Machine-learning estimates, not calculations

Crystal  Method  Work of separation [J/m²]
NaAlF4 (010) on GaSb (110)  ML-predicted r2SCAN+rVV10  0.2
Pd4Se (001) on β-W (100)  ML-predicted r2SCAN+rVV10  5.34